# Properties predicted by machine learning

amorphous TiO2-HfO2 (molar ratio 75:25) / ML-r2SCAN+rVV10 (remark: a learned potential made the glass) / density 5.44 g/cm³
Cu (Fm-3m), dilute Rh solute / ML-r2SCAN / heat of solution from its element 0.00 eV
amorphous Y0.87Sc0.13O0.69N0.54 / ML-r2SCAN (remark: a learned potential made the glass) / static dielectric constant 21.1
RuCa on an a-HfO2 substrate / ML-r2SCAN (remark: a learned potential made the glass; this method failed a lab check) / effective work function 3.30 eV
HfPb on an a-ZrO2 substrate, interfacial oxygen 2 nm⁻² / ML-r2SCAN (remark: a learned potential made the glass; this method failed a lab check) / effective work function 3.59 eV
Re3C2H (R-3m) / ML-PBEsol / bulk modulus 356 GPa
Im-3m Li(110) on P42/mnm MgF2(101) / ML-r2SCAN+rVV10 with HSE06 band edges (remark: this method failed a lab check) / electron barrier 1.75 eV
film of orthorhombic NiSi (011) on rhombohedral Bi2Te3 (0001) / ML-r2SCAN+rVV10 with HSE06 band edges (remark: this method failed a lab check) / electron barrier -0.77 eV